Estimates, from a fitted model

Columns: ML-estimated bulk modulus B [gigapascals]; ML-estimated formation enthalpy [eV/atom]
FeAsRh: 160 -0.35
InTe2Se: 30 -0.32
TaCoPd<sub>5</sub>: 210 -0.29
ErNd2IO4: 79 -3.5
Sr2NiO2Zn2Se2: 65 -1.7
P4/mbm NdSe<sub>4</sub>: 45 -1.2
Sr<sub>2</sub>SiRh<sub>4</sub>Au<sub>3</sub>: 120 -0.57
Zn<sub>4</sub>N<sub>6</sub>O<sub>19</sub>: 30 -0.70